ML-r2SCAN+rVV10 gives a-In$_7$Te$_9$Se$_{79}$S$_5$ (at.%) (remark: a learned potential made the glass) a density of 4.53 g/cm³.

ML-r2SCAN+rVV10 gives a-Al$_2$O$_3$–La$_2$O$_3$–CaO (47.8 mol% Al$_2$O$_3$, 26.1 mol% La$_2$O$_3$, 26.1 mol% CaO) (remark: a learned potential made the glass) a density of 4.23 g/cm³.

ML-r2SCAN+rVV10 predicts that a-SnO$_2$–GeO$_2$ (58 mol% SnO$_2$, 42 mol% GeO$_2$) (remark: a learned potential made the glass) has a density of 5.58 g/cm³.

ML-r2SCAN+rVV10 predicts that a-SiO$_2$–BaO–B$_2$O$_3$–Al$_2$O$_3$ (65.9 mol% SiO$_2$, 18.5 mol% BaO, 8.1 mol% B$_2$O$_3$, 7.5 mol% Al$_2$O$_3$) (remark: a learned potential made the glass) has a density of 2.92 g/cm³.

ML-r2SCAN+rVV10 gives amorphous Sb44As22Se34 (remark: a learned potential made the glass) a density of 5.46 g/cm³.

ML-r2SCAN+rVV10 predicts that a-Si$_{0.5}$W$_{0.44}$Nb$_{0.06}$O$_{1.11}$N$_{0.91}$ (remark: a learned potential made the glass) has a density of 5.57 g/cm³.

ML-r2SCAN+rVV10 gives amorphous Al67Si23Ca10 oxide (remark: a learned potential made the glass) a density of 2.89 g/cm³.

ML-r²SCAN predicts that Fe$_{73}$Co$_{14}$B$_9$P$_4$ metallic glass (at.%) (remark: a learned potential made the glass) has a density of 7.56 g/cm³.

ML-r2SCAN+rVV10 gives a-SrO–HfO$_2$–MgO–Al$_2$O$_3$ (39.6 mol% SrO, 33.3 mol% HfO$_2$, 22.9 mol% MgO, 4.2 mol% Al$_2$O$_3$) (remark: a learned potential made the glass) a density of 5.78 g/cm³.

ML-r2SCAN+rVV10 gives a-Si$_{0.76}$Zr$_{0.24}$O$_{0.69}$N$_{0.88}$ (remark: a learned potential made the glass) a density of 3.51 g/cm³.

ML-r2SCAN+rVV10 gives a-La$_{0.68}$Si$_{0.32}$O$_{0.73}$N$_{0.62}$ (remark: a learned potential made the glass) a density of 5.56 g/cm³.

ML-r2SCAN+rVV10 gives a-HfO$_2$–ZrO$_2$–TiO$_2$ (75 mol% HfO$_2$, 13 mol% ZrO$_2$, 12 mol% TiO$_2$) (remark: a learned potential made the glass) a density of 8.39 g/cm³.